# Predictions of a model fitted to DFT for possibly hypothetical materials

Calculations on Bi2Te3 monolayer/Pt (111) with ML-r²SCAN+rVV10 yield an unrelaxed work of separation W_sep of 1.65 J/m2.
With ML-r²SCAN+rVV10, we obtain for ZrS3 monolayer/Al (110) an unrelaxed work of separation W_sep of 1.38 J/m2.
Calculations on monolayer WSi2N4 on NiAl(110) with ML-r²SCAN+rVV10 yield an unrelaxed work of separation W_sep of 0.34 J/m2.
Calculations on PdSe2 monolayer/Cu3Au (111) with ML-r²SCAN+rVV10 yield an unrelaxed work of separation W_sep of 1.46 J/m2.
With ML-r²SCAN+rVV10, we obtain for α-In2Se3 monolayer (tetrahedral In down)/Mo (110) an unrelaxed work of separation W_sep of 5.17 J/m2.
Calculations on GaTe monolayer/Ag (110) with ML-r²SCAN+rVV10 yield an unrelaxed work of separation W_sep of 0.64 J/m2.
Calculations on WSi2N4 monolayer/graphite with ML-r²SCAN+rVV10 yield an unrelaxed work of separation W_sep of 0.35 J/m2.
Calculations on WSe2 monolayer/VN (100) with ML-r²SCAN+rVV10 yield an unrelaxed work of separation W_sep of 0.53 J/m2.